Q: What does ML-r2SCAN give for BaMgPbO4 (space group P4122)?
A: The shear modulus of elasticity is 50 GPa.